{"compound": "LaTmGa4S9", "space_group": "P-1", "system": "Mn on La's site", "method": "ML-r²SCAN with HSE06 band edges", "remark": "further charges may be stable; 4f levels left out", "(0/-) acceptor level above the valence band [eV]": 0.8}